Estimated by a model fitted to DFT

With ML-estimated HSE06, we obtain for interstitially diffusing Sb in the +3 charge state in Y3Al5O12 (garnet) a long-range migration barrier of 1.37 eV.

With estimated r2SCAN, we obtain for the -1 state of vacancy-mediated Ta_Al (V_Al partner) in α-Al2O3 a kinetic barrier to long-range diffusion of 2.84 eV.

With ML-estimated r2SCAN, we obtain for diffusing Ru interstitials in charge state 0 in rhombohedral YOF a migration barrier of 1.8 eV.

With ML-r2SCAN, we obtain for Re(Si) diffusing via V(Si) carrying total charge 0 in 3C-SiC an energy barrier for diffusion (excluding formation) of 4.42 eV.

With ML-predicted r2SCAN, we obtain for As_N with a neighbouring V_N in charge state +3 in Si3N4 (space group P63/m) (β-phase) a hopping barrier for long-range diffusion of 3.72 eV.

Calculations on Ag migration by the interstitial mechanism in ZnSe (space group F-43m) (zinc-blende, charge +2) with ML-estimated r2SCAN yield an activation energy for migration of 0.46 eV.

Calculations on Lu_i(+1) in Sc2O3 (bixbyite) with estimated r2SCAN yield a migration enthalpy of 1.98 eV.

Calculations on interstitial Ge atoms [0] in GaSb (zinc-blende) with ML-estimated HSE06 yield a migration enthalpy of 0.72 eV.

With ML-estimated r2SCAN, we obtain for carbon migration by the interstitial mechanism in In2O3 (space group Ia-3) (bixbyite, charge +4) an energy barrier for diffusion (excluding formation) of 1.77 eV.

With ML-estimated r2SCAN, we obtain for interstitially diffusing Mo with charge 0 in HfSiO4 (space group I41/amd) (zircon-type) a kinetic barrier to long-range diffusion of 0.96 eV.

With ML-predicted HSE06, we obtain for the +2 state of S_i in orthorhombic YF3 a hopping barrier for long-range diffusion of 1.21 eV.

With ML-r2SCAN, we obtain for Ti-site Mg with an adjacent Ti vacancy in TiC (rock-salt) a long-range migration barrier of 5.06 eV.

Calculations on Cu(Au) diffusing via V(Au) in fcc Au with ML-estimated r2SCAN yield a migration barrier of 0.52 eV.

With ML-r2SCAN, we obtain for interstitially diffusing Al with charge +1 in Ga2O3 (β-phase) a hopping barrier for long-range diffusion of 1.13 eV.

Calculations on interstitial Si with charge -2 in rhombohedral LiTaO3 with estimated r2SCAN yield a migration energy of 1.06 eV.

With ML-predicted r2SCAN, we obtain for As_Cu + V_Cu complex in Cu (space group Fm-3m) (fcc) an activation energy for migration of 0.83 eV.